Calculated results with some random noise added

We ran approximate HSE06 hybrid DFT on the Ca–Mn complex (Ca_Ga–Mn_Ga) in wurtzite gallium nitride and found that its binding energy (positive if they attract) (Ca_Ga(-1) + Mn_Ga(0) → Ca_Ga–Mn_Ga(-1)) is -0.07 eV. We ran approximate HSE06 hybrid DFT on the Sc–Si complex (Sc_Si–Si_C) in 4H-silicon carbide (remark: Sc_Si–Si_C(+4) may not be converged) and found that its binding energy (positive if they attract) (Sc_Si(0) + Si_C(+1) + 3 h⁺ → Sc_Si–Si_C(+4)) is 3.62 eV. We ran approximate HSE06 hybrid DFT on the Mg–Si complex (Mg_Hf–Si_Hf) in monoclinic HZO (#7) (ordered alloy structure) and found that its binding energy (positive if they attract) (Mg_Hf(-2) + Si_Hf(0) → Mg_Hf–Si_Hf(-2)) is 1.16 eV. When the Ti–F complex (Ti_Zr–F_i) in baddeleyite (zirconia) is calculated with approximate HSE06 hybrid DFT (remark: Ti_Zr–F_i(+1) can rearrange into a lower defect; Ti_Zr–F_i(+1) is lower with its parts further apart; the host may rearrange around Ti_Zr–F_i(+1); a lower state of Ti_Zr–F_i(+1) may be missing; Ti_Zr–F_i can rearrange into a lower defect; F_i(+1) can rearrange into a lower defect; F_i can rearrange into a lower defect), the binding energy (positive if they attract) (Ti_Zr(0) + F_i(+1) → Ti_Zr–F_i(+1)) is 0 eV. When the Y–Y complex (Y_Hf–Y_Hf) in monoclinic hafnium oxide is calculated with approximate HSE06 hybrid DFT, the binding energy (positive if they attract) (between neutral defects) is 0.22 eV. When Cl on O's site next to Zn on Cu's site in Cu2O (Pn-3m) is calculated with approximate HSE06 hybrid DFT, the binding energy (positive if they attract) (between neutral defects) is 1.54 eV. When a lanthanum–oxygen divacancy (V_La–V_O) in A-lanthanum oxide is calculated with approximate HSE06 hybrid DFT (remark: the host may rearrange around v_La–v_O(+1); the host may rearrange around v_La(-1)), the binding energy (positive if they attract) (v_La(-1) + v_O(+2) → v_La–v_O(+1)) is 1.07 eV. When the P–vacancy complex (P_Si–V_Zr) in tetragonal zirconium silicate (#141) is calculated with approximate HSE06 hybrid DFT (remark: P_Si–v_Zr can rearrange into a lower defect), the binding energy (positive if they attract) (P_Si(+1) + v_Zr(-2) → P_Si–v_Zr(-1)) is 1.14 eV. When the Zn–H complex (Zn_Si–H_i) in diamond cubic silicon is calculated with approximate HSE06 hybrid DFT, the binding energy (positive if they attract) (between neutral defects) is 2.17 eV. We ran approximate HSE06 hybrid DFT on the N–F complex (N_O–F_i) in monoclinic IGZO (#10) (ordered alloy structure) (remark: N_O–F_i(0) can rearrange into a lower defect; the host may rearrange around N_O–F_i(0); N_O–F_i can rearrange into a lower defect; F_i can rearrange into a lower defect) and found that its binding energy (positive if they attract) (N_O(0) + F_i(0) → N_O–F_i(0)) is 1.15 eV. When the Sn–Zr complex (Sn_Si–Zr_Si) in alpha-quartz silica (#154) is calculated with approximate HSE06 hybrid DFT, the binding energy (positive if they attract) (Sn_Si(0) + Zr_Si(0) + h⁺ → Sn_Si–Zr_Si(+1)) is -0.02 eV. We ran approximate HSE06 hybrid DFT on the vacancy–H complex (V_Ca–H_i) in cubic calcium fluoride (#225) and found that its binding energy (positive if they attract) (v_Ca(-1) + H_i(+1) → v_Ca–H_i(0)) is 1.52 eV. When S on P's site next to S on P's site in zinc-blende GaP (F-43m) is calculated with approximate HSE06 hybrid DFT, the binding energy (positive if they attract) (Fermi level at mid-gap) is -0.41 eV. We ran approximate HSE06 hybrid DFT on the Hf–Hf complex (Hf_Si–Hf_Si) in beta-silicon nitride and found that its binding energy (positive if they attract) (between neutral defects) is -0.61 eV. When the Zr–O complex (Zr_In–O_i) in bixbyite indium oxide is calculated with approximate HSE06 hybrid DFT, the binding energy (positive if they attract) (Zr_In(+1) + O_i(-2) → Zr_In–O_i(-1)) is 1.48 eV. We ran approximate HSE06 hybrid DFT on Fe on Ga's site next to interstitial Li in β-Ga2O3 (C2/m) and found that its binding energy (positive if they attract) (Fe_Ga(-1) + Li_i(+1) → Fe_Ga–Li_i(0)) is 0.42 eV.